Machine-learning estimates, not calculations

romarchite (OSn), As-H pair (As<sub>Sn</sub>–H<sub>i</sub>) | estimated HSE (remark: shallow levels aren't counted) | transition level above valence band (+2/0): 0.07 eV